Machine-learning estimates, not calculations

Q: What does ML-r2SCAN+rVV10 give for Ir(111) on La2SiO5(−101) (X1 oxyorthosilicate structure) (remark: this method failed a lab check: a work of adhesion's change between two substrates)?
A: The work of separation W_sep is 1.27 J/m2.

Q: What does ML-r2SCAN+rVV10 give for a C2/c BiVO₄ (010)/P4/mmm K₂PtCl₄ (001) stack?
A: The work of separation W_sep is 0.24 J/m2.

Q: What does ML-r2SCAN+rVV10 give for a Cmcm SrSn (111)/P4₂/mnm SnO₂ (110) stack (remark: this method failed a lab check: work of separation)?
A: The work of separation W_sep is 1.74 J/m2.

Task: estimate the ML-r2SCAN+rVV10 result for an I4/m Nb₅Te₄ (110)/Fm3̄m SrO (100) stack (remark: this method failed a lab check: work of separation).
Answer: work of separation W_sep 0.4 J/m2